Machine-learning estimates, not calculations

| Compound | Functional | Work of separation W$_{sep}$ [J/m^2] |
|---|---|---|
| PtS (110) covered by SrCaGe (101) | estimated r2SCAN+rVV10 | 2.59 |